At the ML-HSE06 level, orthorhombic strontium metaniobate (space group Pnma) shows a predicted band gap of 4.5 eV.
At the ML-HSE06 level, rhombohedral Sr₂PbB₆O₁₂ (space group R3̄) shows a predicted band gap of 5.6 eV.
According to ML-HSE06, monoclinic Ag₂ZnSnSe₂S₂ (space group C2) has a predicted band gap of 1.2 eV.
According to ML-HSE06, monoclinic AuGeS₂ (space group Pm) has a predicted band gap of 0.1 eV.
At the ML-HSE06 level, rhombohedral Li₂V₃O₅ (space group R3m) shows a predicted band gap of 1.1 eV.
According to ML-HSE06, ZnMnSnO4 (space group Imma) has a predicted band gap of 1.4 eV.
At the ML-HSE06 with spin-orbit coupling level, Li6CaPaP2S10 (space group I-4m2) shows a predicted band gap of 2.2 eV.
At the ML-HSE06 level, monoclinic GdPu₄O₁₂ (space group C2/m) shows a predicted band gap of 1.0 eV.
At the ML-HSE06 level, orthorhombic CeY₂Sc₇Se₁₅ (space group F222) shows a predicted band gap of 1.7 eV.
At the ML-HSE06 level, monoclinic BaSr₂F₈ (space group C2/m) shows a predicted band gap of 2.9 eV.
According to ML-HSE06, triclinic C₂H₈I₃CuNO (space group P1̄) has a predicted band gap of 2.2 eV.
At the ML-HSE06 level, orthorhombic SrMgZn₂S₂O₂ (space group Cmcm) shows a predicted band gap of 3.5 eV.
According to ML-HSE06, rhombohedral Gd₂Sm₃In₂₇O₄₈ (space group R3̄) (remark: 4f levels left out) has a predicted band gap of 3.0 eV.
According to ML-GW (G₀W₀@r2SCAN), tetragonal Sr₂BeSi₂O₇ (space group P4̄2₁m) has a predicted band gap of 8.2 eV.
At the ML-evGW0 level, MgIn2TeP4 (space group Pmmm) shows a predicted band gap of 0.8 eV.
According to ML-HSE06, tetragonal cesium tetraphenylborate (space group I4̄2m) has a predicted band gap of 4.9 eV.